Wherever a method is named below, the value is a machine-learned estimate of what it would give, not a calculation or measurement. Some random noise has been added.

With the ML-predicted HSE06 functional, the pair binding energy (energy of the isolated neutral defects minus that of the neutral pair) for a single C atom replacing Si paired with one Mg atom in place of a host Si atom at nearest-neighbour distance in SiGe works out to 0.3 eV.
[ML-predicted HSE06] The binding energy (cost of moving the two defects far apart, all species neutral) for the 1NN complex of Br on the As sublattice with the Ca_Ga substitutional defect in zinc-blende GaAs is 2.2 eV.
[ML-predicted r2SCAN] The energy of segregation (dopant at the optimal interface site minus dopant in the semiconductor) for interstitial Ag where Bi meets Si(111) (remark: an idealized interface) is -2.2 eV.
For the interfacial segregation energy for the PdTe/Si(111) interface with interstitial Sc (remark: an idealized interface), the ML-predicted r2SCAN value is -3.3 eV.
In the case of rutile GeO2 containing interstitial Co and substitutional P on the O site as nearest neighbours, the defect-pair binding energy (all species neutral, positive for attraction) from ML-predicted HSE06 is about 3.0 eV.
For the complex binding energy (sum of the two neutral formation energies minus that of the neutral pair) for the nearest-neighbour configuration of one Re atom in place of a host La atom and the Be-on-La substitution in La2O3 (P-3m1), the ML-predicted HSE06 value is 1.2 eV.
With exchange and correlation described by ML-predicted HSE06, the total binding energy (neutral cluster relative to all its separate neutral parts, positive if bound) for a vacancy decorated with one As and three Sb on adjacent substitutional sites in Ge (Fd-3m) is 5.89 eV.
The binding energy that ML-predicted HSE06 assigns to an interstitial B atom as a nearest neighbour of the Se_N substitutional defect in BN (F-43m) (remark: all defects neutral) is -0.43 eV.
In ML-predicted HSE06, the pairing energy (isolated neutral defects minus neutral pair, positive if bound) associated with an interstitial Pd atom next to one Ga atom in place of a host In atom in zinc-blende InP is 0.15 eV.
The ML-predicted r2SCAN+rVV10 number for the interfacial work of separation of TiAl(101) in contact with Ti-ended Ti2SnC(0001) (211 MAX structure) across an interface containing O at a dose of 4.3e14 cm^-2 (remark: this method has passed no lab check, and failed one on pairs that react) is about 3.2 J/m².
For reference, the ML-predicted r2SCAN+rVV10 impurity-modified work of separation for Li(110) deposited over 1.3e15 atoms/cm² of N on α-silicon nitride-type Si3N4(0001) (remark: this method failed its lab check) is 1.1 J/m2.
Density functional theory with ML-predicted r2SCAN puts the segregation energy per atom (most stable interface position minus a position inside the semiconductor) for O at an interstitial site sitting between the Ti3Au film and the Ge(110) surface (remark: an idealized interface) at -1.2 eV.
In the ML-predicted HSE06 description of the defect formed when the Ca vacancy captures an extra H atom between lattice sites in CaF2 (Fm-3m), the neutral complex binding energy is 7.1 eV.
Note that the ML-predicted r2SCAN+rVV10 relaxed separation work (lower of the values for leaving the impurity on the film or on the substrate) for Bi(0001)/CuAl2-type Ta2Si(101) with 1.86 ML of H between film and substrate (remark: this method has passed no lab check, and failed one on pairs that react) is 0.9 J/m².
For the 1NN complex of an added Mo atom on top of the layer with the Ru-on-Mo substitution in monolayer MoSe2, the ML-predicted HSE06 binding energy (energy released when two neutral defects form a neutral pair) is 2.39 eV.
